| Crystal | Symmetry | System | Functional | Remark | Result |
|---|---|---|---|---|---|
| BaPd(NO2)4·H2O | P21/c | - | ML-r²SCAN | - | average electron effective mass 11 m_0 |
| Ni3MgSi4 | P1 | - | ML-r²SCAN | - | G-modulus 69 GPa |
| orthorhombic antiperovskite Ca3OSi | Pnma, no. 62 | point defect Al_Si, in the growth that favours it most | ML-r²SCAN with HSE06 band edges | further charges may be stable | ΔHf (EF = E_VBM + Eg/2) 0.6 eV |
| Ir-Au compound Ir2Au3 | P2/m, no. 10 | - | ML-r²SCAN | - | electron-phonon resistivity at 300 K 13 μΩ·cm |
| barium iron germanide (BaFe2Ge2) | C2/m, no. 12 | neutral point defect V_Fe, Fe-rich | ML-r²SCAN | - | formation enthalpy 0.6 eV |
| GaSb/In0.6875Al0.25Ga0.0625As0.9375Sb0.0625 on InAs0.8125Sb0.1875(001) | - | - | ML-HSE06 + SOC | this method failed a lab check | conduction band offset Ec(In0.6875Al0.25Ga0.0625As0.9375Sb0.0625) − Ec(GaSb) -0.6 eV |
| MnV5(PO4)6 | P1 | V on P's site | ML-r²SCAN with HSE06 band edges | further charges may be stable | (−1/0) charge transition level above the VBM 1.3 eV |
| amorphous ZrO2 with a Nb3W metal gate, interfacial oxygen 7 nm⁻² | - | - | ML-r²SCAN | a learned potential made the glass | work of separation W_sep without relaxation 3.3 J m-2 |
| NbSi2/CdTe(110) interface | - | - | ML-r²SCAN with HSE06 band edges | this method failed a lab check | n-type Schottky barrier 0.2 eV |
| ZrRu2 on SiGe(110) | - | - | ML-r²SCAN | - | interfacial energy 0.0 J m-2 |
| Ti-Ni-Al compound Ti2NiAl3 | R-3m, no. 166 | (01-15)-oriented surface | ML-r²SCAN | - | WF 4.2 eV |
| P63/mmc BaNiO3(10-10) on F-43m ZnSe(110) | - | - | ML-r²SCAN+rVV10 with HSE06 band edges | - | valence band offset Ev(BaNiO3) − Ev(ZnSe) -1.1 eV |